Estimated by a model fitted to DFT

K(110)/Ti-terminated PbTiO$_{3}$(100) by estimated r2SCAN+rVV10 (remark: this method failed a lab check: a work of adhesion's change between two substrates) -> work of separation (WoS) 1.08 J m-2